Compound & Functional & Remark & Result \\
\hline
In0.1875Al0.0625Ga0.75As/Ge on GaAs(001) & ML-HSE06 with spin–orbit coupling & this method failed a lab check & E$_c$(Ge) - E$_c$(In$_{0.1875}$Al$_{0.0625}$Ga$_{0.75}$As) 0.1 eV \\
In$_{0.5}$Ga$_{0.5}$As$_{0.0625}$Sb$_{0.9375}$/In$_{0.75}$Al$_{0.125}$Ga$_{0.125}$As heterostructure, (001) orientation, at the in-plane lattice constant of GaP & ML-HSE06 with spin–orbit coupling & this method failed a lab check & E$_c$(In$_{0.75}$Al$_{0.125}$Ga$_{0.125}$As) - E$_c$(In$_{0.5}$Ga$_{0.5}$As$_{0.0625}$Sb$_{0.9375}$) 0.0 eV \\
AlAs0.75P0.25/In0.125Ga0.875P on Ge(001) & ML-HSE06 with spin–orbit coupling & this method failed a lab check & E$_c$(In$_{0.125}$Ga$_{0.875}$P) - E$_c$(AlAs$_{0.75}$P$_{0.25}$) 0.1 eV \\
ZnO/In0.3125Ga0.6875N on Al0.1875Ga0.8125N(0001) & ML-HSE06 with spin–orbit coupling & this method failed a lab check & E$_c$(In$_{0.3125}$Ga$_{0.6875}$N) - E$_c$(ZnO) -0.5 eV \\
AlGaSb (Al content 87.5%)/In$_{0.9375}$Al$_{0.0625}$As$_{0.6875}$Sb$_{0.3125}$ heterostructure, (001) orientation, at the in-plane lattice constant of GaSb & ML-HSE06 with spin–orbit coupling & this method failed a lab check & E$_c$(In$_{0.9375}$Al$_{0.0625}$As$_{0.6875}$Sb$_{0.3125}$) - E$_c$(Al$_{0.875}$Ga$_{0.125}$Sb) -1.2 eV \\
ZnS/Zn0.375Cd0.625S on GaAs(001) & ML-HSE06 with spin–orbit coupling & this method failed a lab check & E$_c$(Zn$_{0.375}$Cd$_{0.625}$S) - E$_c$(ZnS) -0.7 eV \\
Al0.1875Ga0.8125As/GaAs on Si0.1875Ge0.8125(001) & ML-HSE06 with spin–orbit coupling & this method failed a lab check & E$_c$(GaAs) - E$_c$(Al$_{0.1875}$Ga$_{0.8125}$As) -0.1 eV \\
In$_{0.4375}$Ga$_{0.5625}$As$_{0.0625}$P$_{0.9375}$/Al$_{0.375}$Ga$_{0.625}$P$_{0.6875}$Sb$_{0.3125}$ heterostructure, (001) orientation, at the in-plane lattice constant of GaAs & ML-HSE06 with spin–orbit coupling & this method failed a lab check & E$_c$(Al$_{0.375}$Ga$_{0.625}$P$_{0.6875}$Sb$_{0.3125}$) - E$_c$(In$_{0.4375}$Ga$_{0.5625}$As$_{0.0625}$P$_{0.9375}$) 0.1 eV \\
InAlAs (In content 68.75%)/InAs heterostructure, (001) orientation, at the in-plane lattice constant of GaAs & ML-HSE06 with spin–orbit coupling & this method failed a lab check & E$_c$(InAs) - E$_c$(In$_{0.6875}$Al$_{0.3125}$As) -0.5 eV \\
InAs/InAsP (P content 81.25%) heterostructure, (001) orientation, at the in-plane lattice constant of InP & ML-HSE06 with spin–orbit coupling & this method failed a lab check & E$_c$(InAs$_{0.1875}$P$_{0.8125}$) - E$_c$(InAs) 0.4 eV \\
CdZnO (Cd content 25%)/InAlN (In content 25%) heterostructure, (0001) orientation, at the in-plane lattice constant of Mg$_{0.3125}$Zn$_{0.6875}$O & ML-HSE06 with spin–orbit coupling & this method failed a lab check & E$_c$(In$_{0.25}$Al$_{0.75}$N) - E$_c$(Cd$_{0.25}$Zn$_{0.75}$O) 1.0 eV \\
Ge0.875Sn0.125/GaAs on GaAs(001) & ML-HSE06 with spin–orbit coupling & this method failed a lab check & E$_c$(GaAs) - E$_c$(Ge$_{0.875}$Sn$_{0.125}$) 0.1 eV \\
SiGe (Ge content 21.875%)/Si heterostructure, (110) orientation, at the in-plane lattice constant of In$_{0.232}$Ga$_{0.768}$As & ML-HSE06 with spin–orbit coupling & this method failed a lab check & E$_c$(Si) - E$_c$(Si$_{0.78125}$Ge$_{0.21875}$) -0.1 eV \\
In$_{0.625}$Al$_{0.1875}$Ga$_{0.1875}$As/In$_{0.5}$Al$_{0.25}$Ga$_{0.25}$As heterostructure, (001) orientation, at the in-plane lattice constant of In$_{0.375}$Al$_{0.625}$As & ML-HSE06 with spin–orbit coupling & this method failed a lab check & E$_c$(In$_{0.5}$Al$_{0.25}$Ga$_{0.25}$As) - E$_c$(In$_{0.625}$Al$_{0.1875}$Ga$_{0.1875}$As) 0.1 eV \\
In0.3125Ga0.6875Sb/In0.9375Al0.0625As on In0.4375Al0.5625Sb(001) & ML-HSE06 with spin–orbit coupling & this method failed a lab check & E$_c$(In$_{0.9375}$Al$_{0.0625}$As) - E$_c$(In$_{0.3125}$Ga$_{0.6875}$Sb) -0.6 eV \\
GeSn (Sn content 6.25%)/Si$_{0.40625}$Ge$_{0.53125}$Sn$_{0.0625}$ heterostructure, (001) orientation, at the in-plane lattice constant of Si$_{0.4375}$Ge$_{0.5625}$ & ML-HSE06 with spin–orbit coupling & this method failed a lab check & E$_c$(Si$_{0.40625}$Ge$_{0.53125}$Sn$_{0.0625}$) - E$_c$(Ge$_{0.9375}$Sn$_{0.0625}$) -0.1 eV \\
AlGaN (Al content 93.75%)/MgZnO (Mg content 6.25%) heterostructure, (0001) orientation, at the in-plane lattice constant of AlN & ML-HSE06 with spin–orbit coupling & this method failed a lab check & E$_c$(Mg$_{0.0625}$Zn$_{0.9375}$O) - E$_c$(Al$_{0.9375}$Ga$_{0.0625}$N) -1.6 eV \\
InGaAs (In content 31.25%)/InAlAs (In content 6.25%) heterostructure, (110) orientation, at the in-plane lattice constant of InP & ML-HSE06 with spin–orbit coupling & this method failed a lab check & E$_c$(In$_{0.0625}$Al$_{0.9375}$As) - E$_c$(In$_{0.3125}$Ga$_{0.6875}$As) 0.8 eV \\
In0.6875Al0.3125As/In0.625Al0.25Ga0.125As0.5P0.5 on GaAs(001) & ML-HSE06 with spin–orbit coupling & this method failed a lab check & E$_c$(In$_{0.625}$Al$_{0.25}$Ga$_{0.125}$As$_{0.5}$P$_{0.5}$) - E$_c$(In$_{0.6875}$Al$_{0.3125}$As) 0.2 eV \\
In0.5Al0.3125Ga0.1875As/CdS0.8125Se0.0625Te0.125 on GaSb(001) & ML-HSE06 with spin–orbit coupling & this method failed a lab check & E$_c$(CdS$_{0.8125}$Se$_{0.0625}$Te$_{0.125}$) - E$_c$(In$_{0.5}$Al$_{0.3125}$Ga$_{0.1875}$As) 0.0 eV \\
InGaSb (In content 31.25%)/In$_{0.25}$Al$_{0.25}$Ga$_{0.5}$As$_{0.3125}$Sb$_{0.6875}$ heterostructure, (001) orientation, at the in-plane lattice constant of In$_{0.375}$Al$_{0.625}$As & ML-HSE06 with spin–orbit coupling & this method failed a lab check & E$_c$(In$_{0.25}$Al$_{0.25}$Ga$_{0.5}$As$_{0.3125}$Sb$_{0.6875}$) - E$_c$(In$_{0.3125}$Ga$_{0.6875}$Sb) 0.1 eV \\
GaAsSb (Sb content 25%)/In$_{0.875}$Al$_{0.125}$As$_{0.1875}$P$_{0.8125}$ heterostructure, (110) orientation, at the in-plane lattice constant of GaAs & ML-HSE06 with spin–orbit coupling & this method failed a lab check & E$_c$(In$_{0.875}$Al$_{0.125}$As$_{0.1875}$P$_{0.8125}$) - E$_c$(GaAs$_{0.75}$Sb$_{0.25}$) -0.1 eV \\
Al0.75Ga0.25N/Cd0.125Zn0.875O on AlN(0001) & ML-HSE06 with spin–orbit coupling & this method failed a lab check & E$_c$(Cd$_{0.125}$Zn$_{0.875}$O) - E$_c$(Al$_{0.75}$Ga$_{0.25}$N) -1.6 eV \\
MgSSe (Se content 68.75%)/GaAsSb (Sb content 6.25%) heterostructure, (001) orientation, at the in-plane lattice constant of InP & ML-HSE06 with spin–orbit coupling & this method failed a lab check & E$_c$(GaAs$_{0.9375}$Sb$_{0.0625}$) - E$_c$(MgS$_{0.3125}$Se$_{0.6875}$) -0.8 eV \\
In$_{0.8125}$Ga$_{0.1875}$As$_{0.6875}$P$_{0.3125}$/InGaAs (In content 68.75%) heterostructure, (001) orientation, at the in-plane lattice constant of GaAs & ML-HSE06 with spin–orbit coupling & this method failed a lab check & E$_c$(In$_{0.6875}$Ga$_{0.3125}$As) - E$_c$(In$_{0.8125}$Ga$_{0.1875}$As$_{0.6875}$P$_{0.3125}$) -0.1 eV \\
Al$_{0.375}$Ga$_{0.625}$As$_{0.4375}$P$_{0.5625}$/AlAsP (P content 18.75%) heterostructure, (001) orientation, at the in-plane lattice constant of GaAs & ML-HSE06 with spin–orbit coupling & this method failed a lab check & E$_c$(AlAs$_{0.8125}$P$_{0.1875}$) - E$_c$(Al$_{0.375}$Ga$_{0.625}$As$_{0.4375}$P$_{0.5625}$) -0.1 eV \\
SiGe (Ge content 28.125%)/SiGe (Ge content 43.75%) heterostructure, (001) orientation, at the in-plane lattice constant of Si$_{0.375}$Ge$_{0.625}$ & ML-HSE06 with spin–orbit coupling & this method failed a lab check & E$_c$(Si$_{0.5625}$Ge$_{0.4375}$) - E$_c$(Si$_{0.71875}$Ge$_{0.28125}$) 0.2 eV \\
In$_{0.5}$Al$_{0.1875}$Ga$_{0.3125}$As/Al$_{0.0625}$Ga$_{0.9375}$As$_{0.75}$Sb$_{0.25}$ heterostructure, (001) orientation, at the in-plane lattice constant of AlP$_{0.625}$Sb$_{0.375}$ & ML-HSE06 with spin–orbit coupling & this method failed a lab check & E$_c$(Al$_{0.0625}$Ga$_{0.9375}$As$_{0.75}$Sb$_{0.25}$) - E$_c$(In$_{0.5}$Al$_{0.1875}$Ga$_{0.3125}$As) 0.2 eV \\
InAlP (In content 18.75%)/Si$_{0.0625}$Ge$_{0.84375}$Sn$_{0.09375}$ heterostructure, (110) orientation, at the in-plane lattice constant of In$_{0.3125}$Al$_{0.25}$Ga$_{0.4375}$As & ML-HSE06 with spin–orbit coupling & this method failed a lab check & E$_c$(Si$_{0.0625}$Ge$_{0.84375}$Sn$_{0.09375}$) - E$_c$(In$_{0.1875}$Al$_{0.8125}$P) -0.2 eV \\
AlAsSb (Sb content 12.5%)/Hg$_{0.1875}$Mg$_{0.8125}$S$_{0.75}$Te$_{0.25}$ heterostructure, (001) orientation, at the in-plane lattice constant of ZnTe & ML-HSE06 with spin–orbit coupling & this method failed a lab check & E$_c$(Hg$_{0.1875}$Mg$_{0.8125}$S$_{0.75}$Te$_{0.25}$) - E$_c$(AlAs$_{0.875}$Sb$_{0.125}$) -0.2 eV \\
InAsSb (Sb content 12.5%)/CdSe heterostructure, (001) orientation, at the in-plane lattice constant of GaSb & ML-HSE06 with spin–orbit coupling & this method failed a lab check & E$_c$(CdSe) - E$_c$(InAs$_{0.875}$Sb$_{0.125}$) 0.3 eV \\
InGaAs (In content 68.75%)/InAlAs (In content 18.75%) heterostructure, (001) orientation, at the in-plane lattice constant of GaAs & ML-HSE06 with spin–orbit coupling & this method failed a lab check & E$_c$(In$_{0.1875}$Al$_{0.8125}$As) - E$_c$(In$_{0.6875}$Ga$_{0.3125}$As) 0.7 eV \\